ML estimates for materials that may not exist (not calculations):

We ran ML-r²SCAN on Y15Mg12Nb2Ag6 (space group P321) and found that its hydrostatic bulk modulus is 51 GPa. We ran ML-r2SCAN+rVV10 on Pt2Se (space group Cmcm, no. 63) and found that its hydrostatic bulk modulus is 89 GPa. When ZnBe3Te4 (space group P-43m, no. 215) is calculated with ML-r²SCAN, the hydrostatic bulk modulus is 58 GPa. We ran ML-r²SCAN on YMgNiIr (space group R3m, no. 160) and found that its hydrostatic bulk modulus is 100 GPa. When Zn2Ga4Al (space group R-3m, no. 166) is calculated with ML-r²SCAN, the hydrostatic bulk modulus is 68 GPa. When C2H6ClAgN (space group P21/c, no. 14) is calculated with ML-r2SCAN+rVV10, the hydrostatic bulk modulus is 20 GPa. When PbSc4S3 (space group I4/mmm) is calculated with ML-r2SCAN+rVV10, the hydrostatic bulk modulus is 89 GPa. When Ca2LaCu6 (space group P6/mmm) is calculated with ML-r²SCAN, the hydrostatic bulk modulus is 59 GPa. We ran ML-r2SCAN+rVV10 on Sr6Pa2ON (space group R3m) and found that its hydrostatic bulk modulus is 35 GPa. We ran ML-r²SCAN on La8Mg7Ga2Co (space group C2/m, no. 12) and found that its hydrostatic bulk modulus is 37 GPa. We ran ML-r²SCAN on ordered Zr2CoSn0.5Ge1.5Au (space group Immm, no. 71) and found that its hydrostatic bulk modulus is 139 GPa. We ran ML-r²SCAN on DyFe4B (space group P6/mmm, no. 191) and found that its hydrostatic bulk modulus is 150 GPa.